Rough figures, taken from calculations and perturbed at random

According to approximate HSE06, the Sc_Hf substitutional defect adjacent to a single N atom replacing O in polar orthorhombic HfO2 has a 0/-2 transition level relative to the CBM (downward) of 3.85 eV.